Surrogate-model predictions

When Fm-3m Ac(111) on Pnma NiGe(101) is calculated with ML-predicted r²SCAN+rVV10, the work of separation is 2.8 J/m².
We ran ML-predicted r²SCAN+rVV10 on a film of orthorhombic SrBi2Ta2O9(100) on cubic Li2Te(111) and found that its work of separation is 0.9 J/m².
We ran ML-predicted r²SCAN+rVV10 on Fm-3m Cu(111) on F-43m BeSe(111)A (remark: this method failed a lab check: work of separation) and found that its work of separation is 1.2 J/m².
When Pt(001) on Nb2C(01−12) (anti-CdI2 structure) is calculated with ML-predicted r²SCAN+rVV10 (remark: this method has passed no lab check, and failed one on pairs that react), the work of separation is 5 J/m².
We ran ML-predicted r²SCAN+rVV10 on a film of cubic HfC(100) on bcc Li(100) and found that its work of separation is 1.5 J/m².
When a film of body-centered tetragonal In(001) on α-BiTaO4(110) is calculated with ML-predicted r²SCAN+rVV10 (remark: this method failed a lab check: work of separation), the work of separation is 0.8 J/m².
When a film of hexagonal Hf(0001) on perovskite LaRhO3(100) is calculated with ML-predicted r²SCAN+rVV10 (remark: this method failed a lab check: work of separation), the work of separation is 6.4 J/m².
We ran ML-predicted r²SCAN+rVV10 on a film of hexagonal Hf5Si3(10-10) on zinc-blende BeTe(100) (remark: this method failed a lab check: work of separation) and found that its work of separation is 2.3 J/m².
When a film of cubic Rb2TeCl6(110) on cubic Cs2PbCl6(110) is calculated with ML-predicted r²SCAN+rVV10, the work of separation is 0.3 J/m².
When a Re(0001)/TiSi2(001) (C49 structure) stack is calculated with ML-predicted r²SCAN+rVV10 (remark: this method has passed no lab check, and failed one on pairs that react), the work of separation is 4 J/m².
We ran ML-predicted r²SCAN+rVV10 on a film of cubic YSb(100) on trigonal NiTe2(0001) and found that its work of separation is 0.6 J/m².
When a film of rhombohedral RbHoSe2(0001) on rhombohedral Cs2O(0001) is calculated with ML-predicted r²SCAN+rVV10, the work of separation is 0.5 J/m².